Ru4Si2Y (No. 136), (1 1 0) facet
functional: ML-RPBE
adsorption energy of atomic nitrogen at the GGA-RPBE level: -0.70 eV

BaO2Pb (No. 152), (0001) facet
functional: ML-RPBE
CH3 adsorption energy using the revised PBE functional of Hammer, Hansen and Nørskov: 0.84 eV

Cu2Ir5 (No. 123), (0 0 1) facet
functional: ML-r2SCAN
H adsorption energy (r2SCAN): -0.35 eV

GeIn3Mn2 (No. 227), (1 0 0) facet
functional: ML-RPBE
CO adsorption energy using the revised PBE functional of Hammer, Hansen and Nørskov: -0.86 eV

CEuPRu2 (No. 63), (1 3 0) facet
functional: ML-RPBE
adsorption energy of atomic hydrogen at the GGA-RPBE level: -0.70 eV

Cu3La2Mg (No. 164), (10-10) facet
functional: ML-r2SCAN
r2SCAN-calculated adsorption energy E_ads for COOH: -2.43 eV

AuVO4 (I41/amd), (110) surface
functional: ML-r2SCAN
C adsorption energy (r2SCAN): 3.78 eV

Al2N3Ti5 (No. 57), (1 0 0) facet
functional: ML-RPBE
adsorption energy of atomic nitrogen at the GGA-RPBE level: -2.17 eV

B16MnRe7 (No. 51), (2 1 1) facet
functional: ML-r2SCAN
r2SCAN-calculated adsorption energy E_ads for OOH: 2.31 eV

Co2Ru2Sn2TaZr (No. 107), (2 1 1) facet
functional: ML-RPBE
OOH adsorption energy using the revised PBE functional of Hammer, Hansen and Nørskov: 2.09 eV

ScFeCuNiRh (P63mc), (10-10) surface
functional: an ML model of the study of adsorption in HSE06 (starting from r2SCAN's structures)
adsorption energy E_ads of OH calculated with the HSE06 hybrid functional: -1.70 eV

La2Sc3 (No. 63), (0 1 0) facet
functional: ML-r2SCAN
H adsorption energy (r2SCAN): -0.94 eV

C3La3W (No. 47), (1 1 1) facet
functional: ML-RPBE
OH adsorption energy using the revised PBE functional of Hammer, Hansen and Nørskov: -2.20 eV

Ni2HfSn (Fm-3m), (111) surface
functional: ML-RPBE
OH adsorption energy using the revised PBE functional of Hammer, Hansen and Nørskov: -1.05 eV

In2LaSc (No. 38), (0 0 1) facet
functional: ML-RPBE
OH adsorption energy using the revised PBE functional of Hammer, Hansen and Nørskov: -1.61 eV

GaRh (No. 221), (1 1 1) facet
functional: ML-RPBE
adsorption energy of atomic hydrogen at the GGA-RPBE level: -0.10 eV

Pd5Sc4Sr (No. 123), (1 0 4) facet
functional: an ML model of the study of adsorption in HSE06 (starting from r2SCAN's structures)
adsorption energy E_ads of CO calculated with the HSE06 hybrid functional: -1.60 eV

CaCo2NSb (No. 63), (1 3 0) facet
functional: ML-RPBE
adsorption energy of atomic nitrogen at the GGA-RPBE level: 0.06 eV

CuMgPt2 (No. 123), (1 1 1) facet
functional: an ML model of the study of adsorption in HSE06+D4 (starting from r2SCAN's structures)
hydrogen adsorption energy E_ads at the HSE06-D4 level: -0.85 eV

AsCr2N (No. 59), (1 0 0) facet
functional: an ML model of the study of adsorption in HSE06 (starting from r2SCAN's structures)
nitrogen adsorption energy calculated with the HSE06 hybrid functional: 0.16 eV

Sc2Pd3Au2 (C2/m), (010) surface
functional: ML-r2SCAN
O adsorption energy (r2SCAN): -1.00 eV

Th3P4-type As4Pa3, (2 1 1) facet
functional: ML-RPBE
adsorption energy of atomic hydrogen at the GGA-RPBE level: -0.48 eV

CdCuGe2MgPd (No. 9), (0 1 0) facet
functional: ML-RPBE
adsorption energy of atomic hydrogen at the GGA-RPBE level: 0.00 eV

CdNa3O5Sb (No. 2), (0 0 1) facet
functional: ML-RPBE
adsorption energy of atomic nitrogen at the GGA-RPBE level: 2.91 eV

barium digermanide (No. 227), (1 1 1) facet
functional: ML-r2SCAN
H adsorption energy (r2SCAN): -0.16 eV

In3Ir4Mo (No. 139), (1 0 0) facet
functional: ML-BEEF-vdW, on RPBE's structures
E_ads(N) from BEEF-vdW: -0.38 eV

CaInLa2N (No. 123), (1 1 1) facet
functional: ML-RPBE
adsorption energy of atomic nitrogen at the GGA-RPBE level: -1.24 eV

Cu19Bi16 (P1), (013) surface
functional: ML-RPBE
adsorption energy of atomic sulfur at the GGA-RPBE level: -0.48 eV

Cr15Se19 (No. 167), (10-14) facet
functional: ML-RPBE
adsorption energy of atomic carbon at the GGA-RPBE level: 3.46 eV

Al5CuMo2 (No. 123), (1 1 2) facet
functional: ML-r2SCAN
F adsorption energy (r2SCAN): -1.43 eV

CoSiW (No. 62), (1 1 1) facet
functional: ML-RPBE
adsorption energy of atomic hydrogen at the GGA-RPBE level: -0.74 eV

Cd2Sr (No. 74), (1 1 2) facet
functional: ML-RPBE
adsorption energy of atomic oxygen at the GGA-RPBE level: -0.90 eV